| formula | symmetry | system | functional | surface energy per unit area [J/m^2] |
|---|---|---|---|---|
| Y2Ta3Ti3Si2Tc5(100) surface | #5 | - | ML-DFT-r2SCAN | 2.23 |
| La-V-Fe compound LaV2Fe9 | #166 | (10-14) facet | ML-DFT-r2SCAN | 1.98 |
| CsBaCaH3S(103) surface | #107 | - | ML-DFT-r2SCAN | 0.40 |
| ordered PbSe0.5S0.5(01-12) surface | #166 | - | ML-DFT-r2SCAN | 0.27 |